Estimates, from a fitted model

# ML-estimated band gap [electronvolts]; ML-estimated room-temperature thermal conductivity [W/(m K)]; ML-estimated average atomic volume [Å³]; ML-estimated tensile modulus [GPa]
Sr3GaS4Cl 3.73 1.19 25 63
SnNiCu2O4 1.82 4.60 12.1 110
BiNaSeS 0.81 0.79 25 56
FeSeO4 2.39 3.57 13.1 82
Ti0.2Ge0.8O2 3.77 6.6 10.0 280
RbDy0.3B0.7MgTe3 [Cmcm] 1.79 0.74 33 25.6
YbP2BiO8 3.50 2.72 12.9 125
PbSb6Te10 0.27 1.00 32 49.2
Sr4GeSnH8 1.76 1.38 16.1 64
GaNaS2 3.55 3.50 22 39.3
LiYCdTe3 1.65 1.07 30 41.6
Cs3ZnB5O10 5.10 1.61 15.8 40.3
EuCdGe0.97Si0.03Se4 2.23 0.99 27 45.9
KLa0.9Nd0.1SiS4 [P21/m] 3.76 1.06 25 38.8
Sn0.93Fe0.07O2 3.66 38.4 11.7 252
Bi2O0.03Se2.97 0.32 1.07 28 49.4
Eu2MgNiO5 2.49 5.4 11.8 182
Cs0.4Rb0.6NiI3 1.49 0.55 36 17.3
BaSiAg8Se7 1.29 0.214 23 35.3
CdAsS2Br 2.33 0.76 24 41.6
Cd0.91Mn0.09O 2.37 4.36 13.3 118
RbGdAs4O12 4.60 2.73 15.0 71
Cu2TiCs2S4 2.29 1.12 25 52
SnAsS 0.99 1.64 24 54